Estimates for ideal, clean interfaces

We ran ML-r2SCAN+rVV10 on a film of Re(0001) on CuAl2-structured Ni2B(112) (remark: this method has passed no lab check, and failed one on pairs that react) and found that its work of separation is 4.99 J/m².
When CuAu(101) on TaB(101) (CrB structure) is calculated with ML-r2SCAN+rVV10 (remark: this method has passed no lab check, and failed one on pairs that react), the work of separation is 3.22 J/m².
When R-3c NdAlO3(11-20) on I41/amd TiO2(101) is calculated with ML-r2SCAN+rVV10, the work of separation is 1.27 J/m².
When rhombohedral BiI3(0001) covered by C15 ScNi2(111) is calculated with ML-r2SCAN+rVV10 (remark: this method failed a lab check: work of separation), the work of separation is 1.39 J/m².
When orthorhombic CrB(021) covered by hexagonal WC(10-11) is calculated with ML-r2SCAN+rVV10, the work of separation is 6.04 J/m².
We ran ML-r2SCAN+rVV10 on Re(0001) on Si3N4(0001) (α-silicon nitride structure) (remark: this method failed its lab check) and found that its work of separation is 2.57 J/m².
When B2 TiRe(100) covered by cubic Nb3Ge(111) is calculated with ML-r2SCAN+rVV10, the work of separation is 5.45 J/m².
We ran ML-r2SCAN+rVV10 on cubic NbRuSb(100) covered by antifluorite Ir2P(100) (remark: this method failed a lab check: work of separation) and found that its work of separation is 4.15 J/m².
When R-3c InF3(0001) on P21/m HfS3(001) is calculated with ML-r2SCAN+rVV10, the work of separation is 0.26 J/m².
We ran ML-r2SCAN+rVV10 on Fd-3m MgCu2(110) on Fd-3m LaNi2(110) and found that its work of separation is 3.16 J/m².
When cubic Ar(100) covered by cubic Ir(111) is calculated with ML-r2SCAN+rVV10 (remark: this method failed a lab check: work of separation), the work of separation is 0.25 J/m².
When orthorhombic Zn2SnO4(001) [spinel (100)] covered by NaTl-type LiGa(110) is calculated with ML-r2SCAN+rVV10 (remark: this method failed a lab check: work of separation), the work of separation is 1.82 J/m².
When delafossite PtCoO2(01-12) covered by hexagonal YGa2(10-11) is calculated with ML-r2SCAN+rVV10, the work of separation is 2.38 J/m².
We ran ML-r2SCAN+rVV10 on Pm-3n V3Si(100) on Fm-3m Ir2P(111) and found that its work of separation is 4.76 J/m².
We ran ML-r2SCAN+rVV10 on cubic LaP(100) covered by cubic SrZrO3(100) and found that its work of separation is 1.74 J/m².
When Ce(111) on Pd2Si(11−21) (Fe2P structure) is calculated with ML-r2SCAN+rVV10 (remark: this method has passed no lab check, and failed one on pairs that react), the work of separation is 2.91 J/m².